Machine-learning estimates, not calculations

According to ML-HSE06, B at a Si site next to F substituting for Si in SiGe, ordered as zinc blende (the real alloy is random) has a neutral complex dissociation energy of 1.11 eV.
According to ML-predicted HSE06, a vacancy of Zr next to interstitial F in monoclinic ZrO2 (space group P21/c) has a binding energy (positive if they attract) (v_Zr(0) + F_i(-1) → v_Zr–F_i(-1)) of 1.72 eV.
At the estimated HSE06 level, the 1NN complex of Si at a site normally held by O with N at an interstitial site in Hf0.5Zr0.5O2 in hafnia's polar orthorhombic form, with Hf and Zr in alternate (001) planes shows a binding energy (positive if they attract) (between neutral defects) of 2.4 eV.
At the ML-HSE06 level, the Lu_Hf-Te_O pair in monoclinic HfO2 shows a binding energy (positive if they attract) (Lu_Hf(-1) + Te_O(+6) → Lu_Hf–Te_O(+5)) of 1.78 eV.
According to estimated HSE06, a nearest-neighbor pair of C on the Si site and As replacing an O atom in α-quartz SiO2 has a binding energy (positive if they attract) (As_O(-1) + C_Si(0) → As_O–C_Si(-1)) of 1.67 eV.
At the surrogate HSE06 level, a vacant In site next to the Sc-on-In substitution in bixbyite In2O3 shows a Fermi-level-dependent binding energy at the host's own trapped hole's level of 0.2 eV.
At the surrogate HSE06 level, molybdenum replacing a tin atom paired with a silicon atom occupying a tin site in litharge-type SnO shows a binding energy (positive if they attract) (Mo_Sn(+2) + Si_Sn(0) → Mo_Sn–Si_Sn(+2)) of 0.05 eV.
At the ML-estimated HSE06 level, substitutional C on the O site and one Cu atom in an interstitial position side by side in α-Al2O3 shows a binding energy (attraction positive) for C_O(+3) + Cu_i(+2) → C_O–Cu_i(+5) of -1.44 eV.
According to ML-HSE06, La at a site normally held by Ga paired with one Li atom in an interstitial position at nearest-neighbour distance in β-Ga2O3 has an equilibrium binding energy at the conduction band's bottom of 0.14 eV.
According to estimated HSE06, Li substituting for B with Si occupying one As site as its nearest neighbour in zinc-blende BAs has an association energy for Li_B(0) + Si_As(-1) → Li_B–Si_As(-1) of 0.43 eV.
At the estimated HSE06 level, substitutional W on the Si sublattice next to a missing Si atom in orthorhombic Si2N2O shows an association energy for W_Si(0) + v_Si(-3) → W_Si–v_Si(-3) of 2.13 eV.
According to ML-predicted HSE06, the Mg_Ge-Na_i pair in alpha-quartz GeO2 (space group P3121) has a binding energy evaluated at mid-gap of 1.99 eV.